Ba3SrPt8O21 [P-421m] was studied in ML-HSE06 with spin-orbit coupling where it matters, over all directions, where its conduction-band effective mass equals 4 m_e.

Within ML-r2SCAN+rVV10, C₆H₁₀FNO₄ [P1̄, No. 2] is found to have a conduction-band effective mass of 8 m_e.

Within ML-r2SCAN+U, Cs₃NaUTi₂Cl₁₂ [P3m1, No. 156] is found to have a conduction-band effective mass of 12 m_e.

Within ML-r2SCAN+U, Li2ZnSiO4 [Pc] is found to have a conduction-band effective mass of 0.5 m_e.